ML estimates (not calculations)

Task: estimate the ML-r²SCAN+rVV10 result for a-W–Si–O (20.8 at.% W, 5.5 at.% Si and 73.6 at.% O) (remark: a learned potential made the glass).
Answer: formation energy -2.33 eV atom⁻¹

Task: estimate the ML-DFT (r2SCAN) result for MoPd metallic glass (atomic ratio Mo:Pd = 68:32) (remark: a learned potential made the glass).
Answer: formation energy 0.26 eV atom⁻¹

Task: estimate the ML-r²SCAN+rVV10 result for a-Hf–Sn–Si–O (15.3 at.% Hf, 10.3 at.% Sn, 7.7 at.% Si and 66.7 at.% O) (remark: a learned potential made the glass).
Answer: formation energy -2.88 eV atom⁻¹

Task: estimate the ML-DFT (r2SCAN) result for FeWSi metallic glass (atomic ratio Fe:W:Si = 52:40:8) (remark: a learned potential made the glass).
Answer: formation energy 0.25 eV atom⁻¹

Q: What does ML-r²SCAN+rVV10 give for a-Zr–Zn–Al–O (26.3 at.% Zr, 6.1 at.% Zn, 3.6 at.% Al and 64 at.% O) (remark: a learned potential made the glass)?
A: The formation energy is -3.37 eV atom⁻¹.

Task: estimate the ML-r²SCAN+rVV10 result for a-Te–Al–Sn–O (21.8 at.% Te, 7.3 at.% Al, 5.5 at.% Sn and 65.5 at.% O) (remark: a learned potential made the glass).
Answer: formation energy -1.58 eV atom⁻¹

Q: What does ML-r²SCAN+rVV10 give for amorphous Sn35Al24Ta23Zn18 oxide (remark: a learned potential made the glass)?
A: The formation energy is -2.40 eV atom⁻¹.

Q: What does ML-r²SCAN+rVV10 give for amorphous Ge11Se61Te28 (remark: a learned potential made the glass)?
A: The formation energy is 0.00 eV atom⁻¹.

Task: estimate the ML-r²SCAN+rVV10 result for a-GeAsTeSe (atomic ratio Ge:As:Te:Se = 19:38:20:23) (remark: a learned potential made the glass).
Answer: formation energy 0.01 eV atom⁻¹

Task: estimate the ML-r²SCAN+rVV10 result for amorphous Sr82Al18 oxide (remark: a learned potential made the glass).
Answer: formation energy -3.07 eV atom⁻¹

Q: What does ML-r²SCAN+rVV10 give for amorphous Ta67Ni33 oxide (remark: a learned potential made the glass)?
A: The formation energy is -2.77 eV atom⁻¹.

Q: What does ML-r²SCAN+rVV10 give for a-GeSbSe (atomic ratio Ge:Sb:Se = 29:21:50) (remark: a learned potential made the glass)?
A: The formation energy is -0.12 eV atom⁻¹.